Estimated by a model fitted to DFT

With ML-estimated r²SCAN+rVV10, we obtain for trigonal SrMg$_{2}$Bi$_{2}$(10-11) covered by β-Co(100) (remark: this method failed a lab check: work of separation) a work of separation of 1.45 J/m². Calculations on VC(001) with a CuZn(110) overlayer with ML-estimated r²SCAN+rVV10 (remark: this method has passed no lab check, and failed one on pairs that react) yield a work of separation of 2.13 J/m². Calculations on cubic TiIr$_{3}$(110) covered by monoclinic MoTe$_{2}$(001) with ML-estimated r²SCAN+rVV10 yield a work of separation of 1.81 J/m². Calculations on hexagonal Tm(0001) covered by cubic RhSi(110) with ML-estimated r²SCAN+rVV10 yield a work of separation of 3.77 J/m². With ML-estimated r²SCAN+rVV10, we obtain for tetragonal CuInS$_{2}$(101) covered by monoclinic ZnSiO$_{3}$(110) a work of separation of 0.9 J/m². Calculations on chalcopyrite AgInTe$_{2}$(110) covered by TaN(11-20) (P-6m2) with ML-estimated r²SCAN+rVV10 (remark: this method failed a lab check: work of separation) yield a work of separation of 1.87 J/m². Calculations on tetragonal PdHg(101) covered by orthorhombic WP$_{2}$(010) with ML-estimated r²SCAN+rVV10 yield a work of separation of 1.92 J/m². With ML-estimated r²SCAN+rVV10, we obtain for Im-3m Fe(110) on P63/mmc Ta4AlC3(0001) a work of separation of 5.05 J/m². Calculations on hexagonal Ti(0001) covered by L12-ordered CuAu$_{3}$(111) with ML-estimated r²SCAN+rVV10 yield a work of separation of 4.39 J/m². With ML-estimated r²SCAN+rVV10, we obtain for cubic SnTe(110) covered by tetragonal CrO$_{2}$(110) (remark: this method failed a lab check: work of separation) a work of separation of 0.98 J/m². Calculations on face-centered cubic Pt(111) covered by 3C-Ag(100) with ML-estimated r²SCAN+rVV10 yield a work of separation of 3.15 J/m². With ML-estimated r²SCAN+rVV10, we obtain for orthorhombic CaZrO$_{3}$(010) covered by cubic CsCl(110) a work of separation of 0.47 J/m².